These calculated values have been blurred a little, so none is exact

Q: What does approximate HSE06 hybrid DFT give for the magnesium-tungsten pair (Mg_In–W_In) in c-In2O3?
A: The pairing energy (energy cost of separating the pair) for Fermi level in the middle of the gap is 0.96 eV.